Surrogate-model predictions

According to estimated HSE06, a complex of Lu replacing Zr and F replacing O in HfZrO4 (Pc) (chemically ordered alloy) has an Eb ((F_O-Lu_Zr)^{0} from F_O^{+} + Lu_Zr^{-}, energy cost of separating the pair) of 0.37 eV.

At the surrogate HSE06 level, a complex of P replacing Y and F replacing O in cubic Y2O3 shows an Eb ((F_O-P_Y)^{3-} from F_O^{-} + P_Y^{2-}, energy cost of separating the pair) of 1.68 eV.

At the surrogate HSE06 level, Sr on Si's site next to interstitial vanadium (V, which isn't a vacancy) in β-Si3N4 (P63/m) shows an Eb ((Sr_Si-vanadium_i)^{2-} from Sr_Si^{2-} + vanadium_i^{0}, energy cost of separating the pair) of 0.71 eV.

At the ML-HSE06 level, As on Si's site next to Pt on Ge's site in zinc-blende SiGe (F-43m) (an ordered alloy) shows an Eb (neutral defects, energy cost of separating the pair) of 1.17 eV.

At the surrogate HSE06 level, a complex of the H interstitial and Fe replacing W in tungstenite (WS2) (P63/mmc) shows an Eb ((Fe_W-H_i)^{+} from Fe_W^{0} + H_i^{+}, energy cost of separating the pair) of 0.33 eV.

According to ML-HSE06, a complex of the O self-interstitial and the Li interstitial in α-quartz SiO2 (P3221) has an Eb ((Li_i-O_i)^{+} from Li_i^{+} + O_i^{0}, energy cost of separating the pair) of 0.24 eV.

At the ML-estimated HSE06 level, a complex of Ti replacing La and Ta replacing La in hexagonal La2O3 (P-3m1) shows an Eb ((Ta_La-Ti_La)^{3-} from Ta_La^{2-} + Ti_La^{-}, energy cost of separating the pair) of 0.3 eV.

At the ML-HSE06 level, a complex of Li replacing Ge and Cu replacing Ge in tetragonal GeO2 shows an Eb ((Cu_Ge-Li_Ge)^{+} from Cu_Ge^{0} + Li_Ge^{+}, energy cost of separating the pair) of 1.48 eV.

According to estimated HSE06, a complex of the B self-interstitial and Ta replacing B in BN (F-43m) has an Eb ((Ta_B-B_i)^{0} from Ta_B^{0} + B_i^{0}, energy cost of separating the pair) of 3.54 eV.

According to ML-estimated HSE06, a complex of Zn replacing Ga and Ge replacing Ga in β-Ga2O3 (C2/m) has an Eb ((Ge_Ga-Zn_Ga)^{0} from Ge_Ga^{+} + Zn_Ga^{-}, energy cost of separating the pair) of 0.52 eV.

According to ML-estimated HSE06, a complex of substitutional Pd and substitutional Ga in Si has an Eb ((Ga_Si-Pd_Si)^{+} from Ga_Si^{-} + Pd_Si^{2+}, energy cost of separating the pair) of 1.2 eV.

At the surrogate HSE06 level, Cu on Zn's site next to Cu on Zn's site in wurtzite ZnO (P63mc) shows an Eb ((Cu_Zn-Cu_Zn)^{+} from Cu_Zn^{0} + Cu_Zn^{+}, energy cost of separating the pair) of 0.22 eV.

According to surrogate HSE06, a complex of the H interstitial and Sb replacing In in bixbyite In2O3 (Ia-3) has an Eb (neutral defects, energy cost of separating the pair) of -0.41 eV.

At the ML-estimated HSE06 level, a complex of the Cl interstitial and Sn replacing Ga in GaAs shows an Eb (EF at the VBM, energy cost of separating the pair) of -0.31 eV.

According to ML-estimated HSE06, a complex of Se replacing O and Cl replacing N in sinoite (Si2N2O) has an Eb ((Cl_N-Se_O)^{2+} from Cl_N^{2+} + Se_O^{0}, energy cost of separating the pair) of 0.28 eV.

According to ML-HSE06, a complex of the Cr interstitial and In replacing Ga in GaSb has an Eb ((In_Ga-Cr_i)^{+} from In_Ga^{0} + Cr_i^{+}, energy cost of separating the pair) of 0.1 eV.

At the ML-estimated HSE06 level, interstitial C next to interstitial F in tetragonal SrTiO3 (I4/mcm) shows an Eb ((C_i-F_i)^{0} from C_i^{+} + F_i^{-}, energy cost of separating the pair) of 0.36 eV.

At the estimated HSE06 level, a complex of the Na interstitial and B replacing In in CuAu-I ordered InGaAs2 (chemically ordered alloy) shows an Eb (EF at the VBM, energy cost of separating the pair) of -0.08 eV.

At the surrogate HSE06 level, a complex of Zr replacing In and Ge replacing In in InGaZnO4 (P2/m) (chemically ordered alloy) shows an Eb (EF at the CBM, energy cost of separating the pair) of -0.22 eV.

According to surrogate HSE06, Al on Si's site next to interstitial F in 4H-SiC (P63mc) has an Eb ((Al_Si-F_i)^{2-} from Al_Si^{-} + F_i^{-}, energy cost of separating the pair) of -0.27 eV.

At the estimated HSE06 level, N on Se's site next to interstitial Cu in 2H-WSe2 (P63/mmc) shows an Eb (neutral defects, energy cost of separating the pair) of 1.83 eV.

At the ML-predicted HSE06 level, a complex of Li replacing Ca and As replacing F in fluorite CaF2 shows an Eb ((As_F-Li_Ca)^{3-} from As_F^{2-} + Li_Ca^{-}, energy cost of separating the pair) of -0.21 eV.

According to surrogate HSE06, a complex of Zr replacing Al and Al on the N site in AlN has an Eb (EF at midgap, energy cost of separating the pair) of 0.66 eV.

According to ML-estimated HSE06, a complex of the Ni interstitial and As replacing O in rutile TiO2 (P42/mnm) has an Eb ((As_O-Ni_i)^{-} from As_O^{-} + Ni_i^{0}, energy cost of separating the pair) of 0.4 eV.

According to surrogate HSE06, a complex of the Be interstitial and Ga replacing Zr in monoclinic ZrO2 (P21/c) has an Eb (EF at midgap, energy cost of separating the pair) of 1.18 eV.

At the ML-HSE06 level, a complex of Y replacing Sc and Cu replacing Sc in cubic Sc2O3 shows an Eb (neutral defects, energy cost of separating the pair) of 0.33 eV.

At the ML-estimated HSE06 level, Ag on Al's site next to Mg on Al's site in alpha-Al2O3 (R-3c) shows an Eb ((Ag_Al-Mg_Al)^{3-} from Ag_Al^{2-} + Mg_Al^{-}, energy cost of separating the pair) of -0.84 eV.

According to surrogate HSE06, a complex of the O self-interstitial and a Hf monovacancy in monoclinic HfO2 has an Eb ((V_Hf-O_i)^{4-} from V_Hf^{4-} + O_i^{0}, energy cost of separating the pair) of 1.27 eV.

At the ML-HSE06 level, a complex of the Mn interstitial and a single vacancy in Ge shows an Eb ((V_Ge-Mn_i)^{-} from V_Ge^{2-} + Mn_i^{+}, energy cost of separating the pair) of 2.66 eV.

At the ML-estimated HSE06 level, Na on Hf's site next to Sb on Hf's site in HfSiO4 (I41/amd) shows an Eb ((Na_Hf-Sb_Hf)^{4-} from Na_Hf^{3-} + Sb_Hf^{-}, energy cost of separating the pair) of -0.69 eV.

At the ML-HSE06 level, a complex of the Be interstitial and Ge replacing Cu in cuprite Cu2O shows an Eb (EF at the CBM, energy cost of separating the pair) of 0.47 eV.

According to estimated HSE06, a complex of a P monovacancy and As replacing P in GaP has an Eb ((As_P-V_P)^{+} from As_P^{0} + V_P^{+}, energy cost of separating the pair) of 0.2 eV.